Machine-learning estimates, not calculations

crystal; functional; remark; work of separation [J/m²]
film of hexagonal Mg(0001) on L12 TmIn3(111); ML-r2SCAN+rVV10; -; 1.54
film of cubic Pd13Te3(111) on cubic LaNi2(111); ML-r2SCAN+rVV10; -; 3.19
film of orthorhombic FeAl3Si2(110) on hexagonal NbB2(10-11); ML-r2SCAN+rVV10; -; 2.72
Pm-3m HfIr3(100) on I-4 Zr3Te(110); ML-r2SCAN+rVV10; -; 6.1
film of CrB-type NiB(010) on cubic LuPd(111); ML-r2SCAN+rVV10; -; 3.04
film of orthorhombic SnS(100) on tetragonal MgH2(101); ML-r2SCAN+rVV10; -; 0.31
Ca(001) on BaSO4(100) (baryte structure); ML-r2SCAN+rVV10; this method failed a lab check: a work of adhesion's change between two substrates; 0.97
La(111) on Zr-ended CaZrO3(010) (orthorhombic perovskite structure); ML-r2SCAN+rVV10; this method failed a lab check: a work of adhesion's change between two substrates; 1.55
film of tetragonal AlGaAs2(001) [zincblende (100)] on cubic Si(100); ML-r2SCAN+rVV10; -; 1.57
film of hexagonal NiSb(10-10) on cubic Ir(110); ML-r2SCAN+rVV10; -; 2.8
film of monoclinic Pt5Se4(001) on cubic SrPd2(111); ML-r2SCAN+rVV10; -; 1.8
film of hexagonal VP(10-10) on B1 LiH(100); ML-r2SCAN+rVV10; this method failed a lab check: work of separation; 0.38